Estimated by a model fitted to DFT

Q: What does ML-estimated HSE06 give for W at a Hf site beside a Ta_Hf substitution in polar orthorhombic HfO2 (remark: shallow levels aren't counted)?
A: The transition level above valence band (-4/-5) is 5.62 eV.